Surrogate-model predictions for materials that may not exist (not simulated directly).

Pm-3m PrMg(110) on C2/c CaAl4O7(100), fit 2
functional: ML-r2SCAN+rVV10
remark: this method failed a lab check
interface separation energy: 1.09 J/m²

R-3m PtCoO2(01-12) on R-3c AlF3(10-11)
functional: ML-r2SCAN+rVV10
remark: this method failed a lab check
interface separation energy: 0.90 J/m²

film of BaCu<sub>2</sub>O<sub>2</sub>(100) on MgAl<sub>2</sub>C<sub>2</sub>(10-11)
functional: ML-r2SCAN+rVV10
remark: this method failed a lab check
interface separation energy: 1.59 J/m²

film of RbErO<sub>2</sub>(0001) on tungsten diselenide (0001)
functional: ML-r2SCAN+rVV10
remark: this method failed a lab check
interface separation energy: 0.28 J/m²

film of iridium oxide (110) on sodium(100)
functional: ML-r2SCAN+rVV10
remark: this method failed a lab check
interface separation energy: 2.49 J/m²

film of beryllium selenide (110) on Ba<sub>2</sub>BiSbO<sub>6</sub>(01-12)
functional: ML-r2SCAN+rVV10
remark: this method failed a lab check
interface separation energy: 0.73 J/m²

film of LaRu<sub>2</sub>(100) on cubic germanium telluride (100)
functional: ML-r2SCAN+rVV10
remark: this method failed a lab check
interface separation energy: 2.65 J/m²

film of nickel monoboride (111) on Y<sub>6</sub>WO<sub>12</sub>(11-20)
functional: ML-r2SCAN+rVV10
remark: this method failed a lab check
interface separation energy: 1.13 J/m²

film of barium oxide (100) on nickel(111)
functional: ML-r2SCAN+rVV10
remark: this method failed a lab check
interface separation energy: 1.15 J/m²

film of cubic carbon(110) on LaMg<sub>2</sub>(111)
functional: ML-r2SCAN+rVV10
remark: this method failed a lab check
interface separation energy: 3.66 J/m²

film of TiAlN<sub>2</sub>(001) [rock salt (100)] on c-BN(100), fit 2
functional: ML-r2SCAN+rVV10
remark: this method failed a lab check
interface separation energy: 3.86 J/m²

film of palladium diarsenide (100) on hafnium oxide (001) [Pbca]
functional: ML-r2SCAN+rVV10
remark: this method failed a lab check
interface separation energy: 0.77 J/m²

film of lithium(110) on Ta<sub>6</sub>S(100)
functional: ML-r2SCAN+rVV10
remark: this method failed a lab check
interface separation energy: 2.03 J/m²

film of zinc silicon arsenide (100) on magnesium silicide (111)
functional: ML-r2SCAN+rVV10
remark: this method failed a lab check
interface separation energy: 0.76 J/m²

film of rubidium sulfide (111) on indium tantalate (010)
functional: ML-r2SCAN+rVV10
remark: this method failed a lab check
interface separation energy: 0.51 J/m²

film of titanium dioxide (101) [I4<sub>1</sub>/amd] on hafnium nitride (100)
functional: ML-r2SCAN+rVV10
remark: this method failed a lab check
interface separation energy: 2.15 J/m²

film of dinickel silicide (100) on silica(001) [P4<sub>3</sub>2<sub>1</sub>2]
functional: ML-r2SCAN+rVV10
remark: this method failed a lab check
interface separation energy: 2.00 J/m²

Fm-3m Cs2TeCl6(111) on Cmc21 Ag2GeS3(100)
functional: ML-r2SCAN+rVV10
remark: this method failed a lab check
interface separation energy: 0.24 J/m²

film of SrSn(111) on strontium dialuminate (100)
functional: ML-r2SCAN+rVV10
remark: this method failed a lab check
interface separation energy: 1.00 J/m²

film of cubic carbon(111) on barium zinc fluoride (110)
functional: ML-r2SCAN+rVV10
remark: this method failed a lab check
interface separation energy: 0.93 J/m²

film of thorium diselenide (001) on RbYS<sub>2</sub>(10-14)
functional: ML-r2SCAN+rVV10
remark: this method failed a lab check
interface separation energy: 0.72 J/m²

Cmc21 Ag2GeS3(100) on F-43m AlAs(110)
functional: ML-r2SCAN+rVV10
remark: this method failed a lab check
interface separation energy: 0.52 J/m²

Pm-3m NiAl(110) on P-4m2 AlInP2(100) [zincblende (110)]
functional: ML-r2SCAN+rVV10
remark: this method failed a lab check
interface separation energy: 1.73 J/m²

film of Ba<sub>3</sub>Nb<sub>2</sub>O<sub>8</sub>(0001) on AlGaN<sub>2</sub>(100) [wurtzite (11-20)]
functional: ML-r2SCAN+rVV10
remark: this method failed a lab check
interface separation energy: 1.09 J/m²